Surrogate-model predictions

- Co(0001) on SrO(001) (rock salt structure): estimated r²SCAN+rVV10 (remark: this method failed a lab check: a work of adhesion's change between two substrates) reversible work per unit area to separate the interface into two free surfaces 1.03 J m⁻²
- lithium(110) deposited on diniobium carbide (0001): estimated r²SCAN+rVV10 (remark: this method has passed no lab check, and failed one on pairs that react) reversible work per unit area to separate the interface into two free surfaces 2.29 J m⁻²
- cubic ScPd3(110)/cubic FeNi3(110) interface: estimated r²SCAN+rVV10 work per unit area to separate the interface into two free surfaces 3.4 J m⁻²
- tetragonal Ga2AsP(100) [zincblende (110)]/cubic barium magnesium tungstate (100) interface: estimated r²SCAN+rVV10 work per unit area to separate the interface into two free surfaces 0.92 J m⁻²
- hcp erbium(0001)/orthorhombic barium bromide (001) interface: estimated r²SCAN+rVV10 (remark: this method failed a lab check: work of separation) work per unit area to separate the interface into two free surfaces 0.74 J m⁻²
- Cmcm NiB(110) on P4/mmm TiAl(110): estimated r²SCAN+rVV10 work per unit area to separate the interface into two free surfaces 4.23 J m⁻²
- tetragonal Cr5B3(001)/ilmenite-type calcium stannate (10-14) interface: estimated r²SCAN+rVV10 (remark: this method failed a lab check: work of separation) work per unit area to separate the interface into two free surfaces 2.7 J m⁻²
- aluminum(111) deposited on Si-terminated titanium silicon carbide (0001): estimated r²SCAN+rVV10 (remark: this method has passed no lab check, and failed one on pairs that react) reversible work per unit area to separate the interface into two free surfaces 2.3 J m⁻²